Estimates, from a fitted model

Columns: ML-estimated static dielectric constant ε_s; ML-estimated bandgap [electronvolts]; ML-estimated Hill shear modulus [GPa]; ML-estimated volume per atom [Å³]; ML-estimated formation energy [eV/atom]
As0.63P0.37 17.0 0.27 24.6 21.1 -0.02
BaGaSbO5 12.6 3.72 49.7 14.32 -2.35
Mg<sub>2</sub>CuSi<sub>2</sub>O<sub>7</sub> 6.7 3.57 56 11.19 -2.81
SrTaF7 7.7 7.52 26.9 13.51 -3.74
NiS2Zn 14.9 1.16 31.4 16.87 -0.68
Ba<sub>1.94</sub>Sr<sub>0.06</sub>YNbCe<sub>0.016</sub>O<sub>6.032</sub> 43.1 3.80 81 15.03 -3.43
Ba2BiPO6 18.2 3.33 32.8 16.42 -2.68
lead manganese hafnium oxide (Pb<sub>0.96</sub>Mn<sub>0.04</sub>HfO<sub>3</sub>) 98 3.36 69 14.03 -2.73
PbTi0.76Hf0.24O3 157 3.79 44.2 13.17 -2.57
DyO6TiV 18.2 2.87 56 12.39 -3.17
BaNa2SiO4 10.2 5.61 34.8 14.33 -2.83
Cu<sub>2</sub>CdGe<sub>2</sub>O<sub>7</sub> 8.8 2.82 39.0 12.18 -1.48
GdBa<sub>2</sub>AsO<sub>6</sub> 18.9 4.63 67 14.75 -2.96
HoNbTiSiO<sub>8</sub> 17.4 3.61 71 11.75 -3.30
strontium manganese cobalt oxide (Sr<sub>3</sub>MnCoO<sub>6</sub>) 12.9 1.72 63 13.07 -2.55
rubidium bismuth oxide (Rb<sub>2</sub>Bi<sub>4</sub>O<sub>9</sub>) 20.2 1.41 32.0 17.36 -1.30
Gd<sub>6</sub>NdTa<sub>3</sub>GeO<sub>20</sub> 21.9 4.79 73 13.02 -3.48
thulium scandium oxide (TmScO<sub>3</sub>) 23.3 5.89 91 12.08 -3.94
potassium tribromide 6.8 2.47 4.73 33.5 -1.05
thulium niobate 18.2 4.89 68 12.03 -3.46
CsFeSe2 10.0 0.99 9.6 31.6 -0.89
CeTiSbO6 24.2 2.49 62 13.07 -2.88
aluminum silver iodide (Al<sub>2</sub>AgI<sub>7</sub>) 5.4 3.81 5.1 40.0 -0.72
NdTiHO<sub>4</sub> 28.8 3.76 55 11.43 -3.06
Ni<sub>3</sub>SeO<sub>6</sub> 8.8 3.02 67 10.44 -1.17
lithium titanium copper oxide (Li<sub>4</sub>Ti<sub>3</sub>Cu<sub>2</sub>O<sub>10</sub>) 18.1 2.45 62 9.69 -2.51
CaGe3S9Sn 11.0 2.67 16.1 24.0 -0.72
calcium gallium oxide (Ca<sub>5</sub>Ga<sub>6</sub>O<sub>14</sub>) 10.3 4.79 47.8 13.35 -2.72
BaPtSb<sub>2</sub>S<sub>8</sub> 17.7 1.62 18.5 24.2 -0.60
PbGeWO<sub>6</sub> 34.5 3.56 42.5 13.62 -1.91
Ag<sub>1.99</sub>Te<sub>0.94</sub>S<sub>0.06</sub> 20.5 0.22 13.3 22.8 -0.11
B<sub>2</sub>Ca<sub>0.3</sub>Cu<sub>2.7</sub>O<sub>6</sub> 7.8 2.50 44.4 10.29 -1.81